ML-r2SCAN+rVV10 gives Fd-3m Mg2GeO4(111) on Immm Na2PtO2(011) (remark: this method failed a lab check) a work of separation W_sep of 2.1 J/m2.

ML-r2SCAN+rVV10 gives IrO₂(110) [P4₂/mnm] on top of InAs(110) [F4̄3m] (remark: this method failed a lab check) a work of separation W_sep of 1.7 J/m2.